# ML estimates (not calculations)

trigonal TlCuZn<sub>10</sub>S<sub>12</sub> in P3, trigonal was studied in ML-r2SCAN+rVV10, where its hole density of states mass equals 3.60 m_e.
Within ML-r2SCAN+rVV10, Cs2CaAt2Cl2 in I4/mmm is found to have a hole density of states mass of 4.3 m_e.
Within ML-r2SCAN+rVV10, rhombohedral Fr<sub>6</sub>SnBr<sub>8</sub> in R-3, rhombohedral is found to have a hole density of states mass of 16.1 m_e.
Within ML-DFT-r2SCAN, titanite-type NaTiO(PO<sub>4</sub>) is found to have a hole density of states mass of 9.1 m_e.